A fitted model's guesses for known or invented materials:

Compound	Symmetry	Theory	Remark	Result
Pt6IrAl (211)	Pm-3	ML-r2SCAN meta-GGA	-	WF 5.24 eV
amorphous Sc0.48Y0.27Si0.25O1.625	-	an ML model of a learned potential	-	density 3.93 g/cm^3
Pm-3m HfRu(100) on F-43m AlAs(100)	-	ML-r²SCAN+rVV10	this method failed a lab check	interfacial work of separation 3.44 J m-2
amorphous Zn0.61Ba0.18W0.13In0.08O1.3	-	ML-r2SCAN meta-GGA	a learned potential made the glass	ε(0) 14.2